| formula | symmetry | system | functional | remark | result |
|---|---|---|---|---|---|
| Nb8Cu4Po8Te16Pt3 | No. 44 | - | ML-r2SCAN+rVV10 | - | formation energy -0.4 eV/atom |
| Rh2SnGe | Pnma | (122) surface | ML-r2SCAN | - | work function 4.6 eV |
| SrAu2O4(101) with a TiW(100) [bcc (100)] overlayer | - | - | ML-r2SCAN+rVV10 with HSE06 band edges | this method failed a lab check | electron barrier 1.1 eV |
| RhTe2 on a H-terminated diamond(110) substrate | - | - | ML-r2SCAN with HSE06 band edges | this method failed a lab check | electron barrier 4.9 eV |
| Ba0.5Pb0.5Hf0.5Ti0.5O3/Ba0.5Sr0.5HfO3 on LaInO3(001) | - | - | an ML model of a dielectric-dependent hybrid with spin–orbit coupling | this method failed a lab check | hole barrier from the first layer into the second 0.9 eV |
| Zr5B4Sb | No. 51 | (101) facet | ML-r2SCAN | - | work function 3.6 eV |
| CsAgIn2Se4 | C2/c | - | ML-r2SCAN+rVV10 | - | mean lattice thermal conductivity with one isotope of each element at 300 K by the Boltzmann equation in r2SCAN 0.4 W/(m K) |
| FeTa2Te4 | Pca21 | - | ML-r2SCAN+rVV10 | - | formation energy -0.3 eV/atom |
| Au3AgSe2 | No. 166 | - | ML-HSE06 | - | electronic permittivity 7.7 |
| Ti0.64Sr0.36O1.64 glass | - | - | ML-r2SCAN+rVV10 | a learned potential made the glass | formation energy -3.4 eV/atom |
| NbCoLaCaO6 | No. 7 | (011) facet, from the bulk band edges | ML-HSE06 | - | ionization potential 5.1 eV |
| SrLiScTeS2 | Cmcm | - | ML-r2SCAN | - | hole mass 0.5 m_e |
| Zr6Si | I4/mcm | - | ML-r2SCAN+rVV10 | - | formation energy -0.3 eV/atom |
| BeCdTe2 | I-42d | temperature: 300 | ML-r2SCAN | - | mean lattice thermal conductivity with one isotope of each element at 300 K by the Boltzmann equation in r2SCAN 7 W/(m K) |
| amorphous Fe67Ir14Hf19 | - | - | ML-r2SCAN | a learned potential made the glass; the modulus is about 15% above a fully relaxed glass's | Young's modulus 135 GPa |
| C13H18N2O4 | No. 9 | - | ML-r2SCAN+rVV10 | - | hole mass 12 m_e |